{"compound": "NiSb2/4H-SiC(0001) metal-semiconductor junction", "method": "ML-r²SCAN", "interface energy [J/m²]": 1.6}
{"compound": "Ni3Sn4/InAlP2(001) metal-semiconductor junction", "method": "ML-r²SCAN", "interface energy [J/m²]": 0.8}
{"compound": "Pb/ZnO(10-10) metal-semiconductor junction", "method": "ML-r²SCAN", "interface energy [J/m²]": 0.8}
{"compound": "ErAs/Si(111) metal-semiconductor junction, with Ge segregated at the interface", "method": "ML-r²SCAN", "interface energy [J/m²]": 0.9}
{"compound": "Bi on CdS(0001)", "method": "ML-r²SCAN", "interface energy [J/m²]": 0.5}
{"compound": "Sc3In/diamond(001) metal-semiconductor junction", "method": "ML-r²SCAN", "interface energy [J/m²]": 2.1}
{"compound": "ScRh3/InGaP2(001) metal-semiconductor junction", "method": "ML-r²SCAN", "interface energy [J/m²]": -0.7}
{"compound": "ScNiSi on BeTe(001)", "method": "ML-r²SCAN", "interface energy [J/m²]": 0.4}
{"compound": "NbZn3/SiGe(001) metal-semiconductor junction", "method": "ML-r²SCAN", "interface energy [J/m²]": 0.9}
{"compound": "YPt3/CdZnTe2(001) metal-semiconductor junction", "method": "ML-r²SCAN", "interface energy [J/m²]": 0.4}
{"compound": "MgIn/AlGaAs2(001) metal-semiconductor junction", "method": "ML-r²SCAN", "interface energy [J/m²]": 0.2}
{"compound": "CrP2 on c-BN(001)", "method": "ML-r²SCAN", "interface energy [J/m²]": 4.3}
{"compound": "Ti2Pd/CdSe(000-1) metal-semiconductor junction", "method": "ML-r²SCAN", "interface energy [J/m²]": -0.2}
{"compound": "YAu/Si(001) metal-semiconductor junction, with Pt segregated at the interface", "method": "ML-r²SCAN", "interface energy [J/m²]": -0.2}
{"compound": "Au3Zn/ZnO(000-1) metal-semiconductor junction", "method": "ML-r²SCAN", "interface energy [J/m²]": 0.7}
{"compound": "PtSn on AlN(10-10)", "method": "ML-r²SCAN", "interface energy [J/m²]": 2.3}